Estimates for ideal, clean interfaces

With surrogate r2SCAN+rVV10, we obtain for scheelite-type ZrGeO4(001) with a fcc Au(110) overlayer (remark: this method failed a lab check: work of separation) a work of separation of 0.76 J/m².
With surrogate r2SCAN+rVV10, we obtain for rhombohedral GeTe(11-20) with a cubic CoAl(111) overlayer (remark: this method failed a lab check: work of separation) a work of separation of 3.06 J/m².
Calculations on perovskite PrScO3(100) with a perovskite CaSnO3(010) overlayer with surrogate r2SCAN+rVV10 yield a work of separation of 1.76 J/m².
Calculations on Os(0001) bonded to B-terminated TaB2(0001) with surrogate r2SCAN+rVV10 (remark: this method has passed no lab check, and failed one on pairs that react) yield a work of separation of 4.31 J/m².
With surrogate r2SCAN+rVV10, we obtain for monoclinic ZnSiO3(100) with a tetragonal MgF2(101) overlayer a work of separation of 0.86 J/m².
Calculations on monoclinic Ti8Se3(001) with a CsCl-type LiTl(110) overlayer with surrogate r2SCAN+rVV10 yield a work of separation of 1.69 J/m².
With surrogate r2SCAN+rVV10, we obtain for Zr(0001) bonded to Y-terminated YB2(11−21) (remark: this method has passed no lab check, and failed one on pairs that react) a work of separation of 2.49 J/m².
With surrogate r2SCAN+rVV10, we obtain for F-43m HoNiSb(110) on Pca21 PtGeSe(010) a work of separation of 1.52 J/m².
With surrogate r2SCAN+rVV10, we obtain for Cmc21 Mg2PN3(100) on Fddd RuGa2(001) a work of separation of 1.22 J/m².
Calculations on P-6m2 WC(10-10) on P63/mmc Mg(0001) with surrogate r2SCAN+rVV10 yield a work of separation of 2.75 J/m².
With surrogate r2SCAN+rVV10, we obtain for Pm-3m ScPt(110) on Fm-3m Pb(100) a work of separation of 1.53 J/m².
With surrogate r2SCAN+rVV10, we obtain for Fm-3m Co2FeAl(110) on Fddd Sc2Se3(001) (remark: this method failed a lab check: work of separation) a work of separation of 1.44 J/m².
With surrogate r2SCAN+rVV10, we obtain for tetragonal LaOCl(001) with a cubic CsBr(110) overlayer a work of separation of 0.24 J/m².
Calculations on antifluorite K2Te(111) with a cubic TiRu(100) overlayer with surrogate r2SCAN+rVV10 (remark: this method failed a lab check: work of separation) yield a work of separation of 1.03 J/m².
With surrogate r2SCAN+rVV10, we obtain for I41md NbP(001) on Fm-3m Cu(100) a work of separation of 3.63 J/m².
Calculations on tetragonal Zr3Ge(100) with a η′-Cu6Sn5(001) overlayer with surrogate r2SCAN+rVV10 yield a work of separation of 3.04 J/m².
Calculations on cubic Pd3Sn(100) with a cubic Ir(100) overlayer with surrogate r2SCAN+rVV10 yield a work of separation of 4.27 J/m².
With surrogate r2SCAN+rVV10, we obtain for B2 VTc(111) with a C15 HfMo2(100) overlayer a work of separation of 5.52 J/m².
Calculations on tetragonal FePd(101) with a hexagonal ZrNi3(0001) overlayer with surrogate r2SCAN+rVV10 yield a work of separation of 4 J/m².
Calculations on foordite SnNb2O6(100) with a TaN(11-20) (P-6m2) overlayer with surrogate r2SCAN+rVV10 (remark: this method failed a lab check: work of separation) yield a work of separation of 2.37 J/m².
With surrogate r2SCAN+rVV10, we obtain for cubic K2SiF6(111) with a tetragonal TiAl(001) overlayer (remark: this method failed a lab check: work of separation) a work of separation of 0.14 J/m².
Calculations on tetragonal ZrH2(101) with a tetragonal CuAu(101) overlayer with surrogate r2SCAN+rVV10 yield a work of separation of 2.25 J/m².
With surrogate r2SCAN+rVV10, we obtain for rock-salt KF(100) with a cubic FeS2(100) overlayer a work of separation of 0.35 J/m².
With surrogate r2SCAN+rVV10, we obtain for β-WP2(010) with a cubic Nb3Ge(100) overlayer a work of separation of 3.62 J/m².